Estimated by a model fitted to DFT

ML-predicted HSE06 run on 3C-carborundum, Au–B defect pair (Au_Si–B_C) finished: pairing energy (positive means attraction) for neutral pair from neutral constituents = 1.76 eV
estimated HSE06 run on bixbyite diindium trioxide, Mo–Si defect pair (Mo_In–Si_In) (remark: shallow levels aren't counted) finished: (4+/3+) charge transition level above the VBM = 1.52 eV